Throughout this document, values are a machine-learned model's estimates of what the named functional would produce, not calculations or measurements. Some random noise has been added.

The value we adopt for the ML-r²SCAN work of separation (relaxed separated slabs minus the joined interface, per unit area, with the impurity on its preferred side) of Ru(0001)/Zr-ended ZrB$_2$(0001) (aluminium diboride structure) with H at 11.5 atoms per nm² between film and substrate (remark: not checked against measurements) is about 2.2 J/m^2.
With ML-HSE, the association energy for neutral pair from neutral constituents (energy cost of separating the pair) for the Ru–H complex (Ru_i–H_i) in germanium is about 2.2 eV.
Our ML-HSE estimate of the binding energy (positive if they attract) (between neutral defects) for Zr on Si's site next to interstitial Hf in diamond cubic Si (Fd-3m) is 1.4 eV.
As for Si on F's site next to Si on F's site in CaF2 (Fm-3m), the complex binding energy for neutral pair from neutral constituents (energy cost of separating the pair) with ML-HSE comes out at 0.2 eV.
Modelling NbGe$_2$ (CrSi2 type) on Ge(110) with N substituting for Ge at the interface (remark: an idealized interface) with ML-r²SCAN, one finds that the segregation energy (best interface site versus semiconductor bulk, negative values favour pile-up) is -1.8 eV.
For reference, the ML-HSE binding energy (positive if they attract) (between neutral defects) for an aluminum–germanium defect pair (Al$_{i}$–Ge$_{Si}$) in diamond cubic Si (Fd$\bar{3}$m, #227) is -0.02 eV.
